Surrogate-model predictions

[surrogate r²SCAN+rVV10] film of Zn (0001) on InTe (100): interfacial work of separation = 0.7 J/m2